A fitted model's guesses for known or invented materials

Calculations on a MoNi₃/β-Ga₂O₃ (100) stack with ML-r2SCAN yield an interface energy of 2.24 J/m².
Calculations on RhSn2 on ZnTe(001) with ML-r2SCAN yield an interface energy of 0.83 J/m².
Calculations on a Be₄B/AlGaN₂ (0001̄) stack with ML-r2SCAN yield an interface energy of -0.32 J/m².
With ML-r2SCAN, we obtain for an AuSn/InGaAs₂ (110) stack an interface energy of 0.57 J/m².
With ML-r2SCAN, we obtain for LaIr5 on CdTe(110) an interface energy of -0.35 J/m².
With ML-r2SCAN, we obtain for a VRh/AlN (101̄0) stack an interface energy of 2.12 J/m².
With ML-r2SCAN, we obtain for an AuSn/Si (001) stack an interface energy of 0.73 J/m².
With ML-r2SCAN, we obtain for a MoAl₅/N-terminated diamond (001) stack an interface energy of 2.06 J/m².
Calculations on an YSi/InAlP₂ (001) stack with ML-r2SCAN yield an interface energy of -0.57 J/m².
Calculations on an Ag₃Sn/GaP (110) stack with ML-r2SCAN yield an interface energy of 0.82 J/m².
With ML-r2SCAN, we obtain for an Er₃Si₅/diamond (001) stack an interface energy of 3.60 J/m².
Calculations on NbRh3 on AlGaSb2(001) with ML-r2SCAN yield an interface energy of 0.25 J/m².